Machine-learning estimates, not calculations

{"compound": "wurtzite AlN", "system": "first-neighbour pair formed by the Fe-on-Al substitution and the O interstitial", "method": "ML-HSE06", "complex binding energy with E_F at the conduction band's bottom [eV]": -0.59}